Calculated results with some random noise added

{"formula": "cubic yttrium sesquioxide", "case": "(Al(Y)–V(O)) defect complex", "xc": "approximate HSE06", "transition level ε(2-/1-) measured from the VBM [eV]": 5.54}
{"formula": "4H-carborundum", "sg": "P6_3mc", "case": "(B(C)–F(i)) defect complex", "xc": "approximate HSE06", "transition level ε(1+/2+) measured from the VBM [eV]": 0.48}
{"formula": "alpha-quartz silicon(IV) oxide", "sg": "P3_221", "case": "(C(O)–H(i)) defect complex", "xc": "approximate HSE06", "transition level ε(0/1+) measured from the VBM [eV]": 1.59}
{"formula": "alpha-aluminum(III) oxide", "sg": "R-3c", "case": "(Ge(Al)–Mg(Al)) defect complex", "xc": "approximate HSE06", "transition level ε(0/1+) measured from the VBM [eV]": 0.43}
{"formula": "h-boron nitride", "sg": "P6_3/mmc", "case": "(Si(B)–H(i)) defect complex", "xc": "approximate HSE06", "transition level ε(0/2+) measured from the VBM [eV]": 1.4}
{"formula": "ordered Hf0.5Zr0.5O2", "sg": "Pc", "case": "(Ta(Hf)–Y(Hf)) defect complex, ordered arrangement of the alloy atoms", "xc": "approximate HSE06", "transition level ε(1-/0) measured from the VBM [eV]": 5.15}
{"formula": "CuAu-type In0.5Ga0.5As", "case": "(Te(As)–V(In)) defect complex, ordered arrangement of the alloy atoms", "xc": "approximate HSE06", "transition level ε(1-/0) measured from the VBM [eV]": -0.19}
{"formula": "elemental silicon-I", "case": "(P(Si)–V(Si)) defect complex", "xc": "approximate HSE06", "transition level ε(0/1+) measured from the VBM [eV]": 0.2}